Task: estimate the ML-HSE result for K₃BAs₂ (C2).
Answer: predicted energy gap 2.12 eV

Q: What does ML-HSE give for NiTa3Te6 (P63cm)?
A: The predicted energy gap is 0.00 eV.

Q: What does ML-HSE give for CaGa(HVO₄)(VO₄)·2H₂O (P2₁)?
A: The predicted energy gap is 4.96 eV.

Task: estimate the ML-HSE result for Hg₃FeO₂F₆ (R3̄m).
Answer: predicted energy gap 0.00 eV